Surrogate-model predictions

formula  space group  case  functional  result
ferroelectric orthorhombic hafnium oxide  -  (N_O–N_O) defect complex  surrogate hybrid DFT (HSE06)  binding energy (positive if they attract) (N_O(+2) + N_O(+2) → N_O–N_O(+4)) 2.84 eV
4H-SiC  P63mc  Se on C's site next to Si on C's site  ML-hybrid DFT (HSE06)  binding energy (positive if they attract) (Se_C(0) + Si_C(0) → Se_C–Si_C(0)) -0.02 eV